A fitted model's guesses (not first-principles results).

compound, theory, remark, static dielectric constant
a-La2O3-SiO2-ZrO2 (molar ratio 34.2:34.9:30.9), ML-DFT (r2SCAN), a learned potential made the glass, 19
a-Al2O3-SiO2-In2O3-SrO (molar ratio 24.3:38.6:18.6:18.6), ML-DFT (r2SCAN), a learned potential made the glass, 9
a-Ca0.62B0.38O0.96N0.16, ML-DFT (r2SCAN), a learned potential made the glass, 11
a-ZrO2-MgO-TeO2-ZnO (molar ratio 43:37:11:9), ML-DFT (r2SCAN), a learned potential made the glass, 18
a-Ta2O5-Y2O3 (molar ratio 53:47), ML-DFT (r2SCAN), a learned potential made the glass, 19
a-Ge50Se45In5, ML-DFT (r2SCAN), a learned potential made the glass, 23
a-TiO2-La2O3-WO3 (molar ratio 60.1:15.6:24.3), ML-DFT (r2SCAN), a learned potential made the glass, 23
a-B0.51C0.08N0.35H0.06 (mass density 2.928 g cm⁻³), ML-DFT (r2SCAN), a learned potential made the glass, 9
amorphous Sb26Ge6Se68, ML-DFT (r2SCAN), a learned potential made the glass, 20
a-Se93N7, ML-DFT (r2SCAN), a learned potential made the glass, 9
a-La2O3-Ga2O3-ZrO2-Ta2O5 (molar ratio 51.8:23.6:18.2:6.4), ML-DFT (r2SCAN), a learned potential made the glass, 22
a-Se43Sb30Te27, ML-DFT (r2SCAN), a learned potential made the glass, 34
a-Sc2O3-HfO2-La2O3 (molar ratio 43.1:46.2:10.8), ML-DFT (r2SCAN), a learned potential made the glass, 21
a-BaO-Ta2O5-TiO2-WO3 (molar ratio 48.5:21.2:19.4:10.9), ML-DFT (r2SCAN), a learned potential made the glass, 15
amorphous As36Sb21S19Te24, ML-DFT (r2SCAN), a learned potential made the glass, 25
a-SnO2-HfO2-Ga2O3-Bi2O3 (molar ratio 51.9:37.6:6.1:4.4), ML-DFT (r2SCAN), a learned potential made the glass, 16
amorphous Nb67Sr21Ta12 oxide, ML-DFT (r2SCAN), a learned potential made the glass, 20
amorphous Si56Y30Al14 oxynitride with 42% N, ML-DFT (r2SCAN), a learned potential made the glass, 11
amorphous Nb71Ni19Mg10 oxide, ML-DFT (r2SCAN), a learned potential made the glass, 21
a-In0.86Sr0.14O0.35N0.72, ML-DFT (r2SCAN), a learned potential made the glass, 19
a-Si0.38Al0.37P0.25O0.78N0.78, ML-DFT (r2SCAN), a learned potential made the glass, 8
a-Sc2O3-Ta2O5 (molar ratio 81:19), ML-DFT (r2SCAN), a learned potential made the glass, 21
amorphous Al48Hf25Co15Si12 oxide, ML-DFT (r2SCAN), a learned potential made the glass, 11
amorphous Ba49W26In25 oxide, ML-DFT (r2SCAN), a learned potential made the glass, 13
a-HfO2-SnO2-In2O3-ZnO (molar ratio 55.6:34.2:7:3.2), ML-DFT (r2SCAN), a learned potential made the glass, 17
amorphous In58Sn25Si17 oxide, ML-DFT (r2SCAN), a learned potential made the glass, 14
a-Si0.73B0.2Ca0.07O1.7N0.09, ML-DFT (r2SCAN), a learned potential made the glass, 4.5
amorphous TiO2/SiO2-doped GeO2 (12 mol% TiO2 and 9 mol% SiO2), ML-DFT (r2SCAN), a learned potential made the glass, 6.1
amorphous Ti50S50, ML-DFT (r2SCAN), a learned potential made the glass, 19
a-Te37Se34Sb19Ge10, ML-DFT (r2SCAN), a learned potential made the glass, 25
a-Se52Ge41Si7, ML-DFT (r2SCAN), a learned potential made the glass, 17
a-Te38As37Al18P7, ML-DFT (r2SCAN), a learned potential made the glass, 18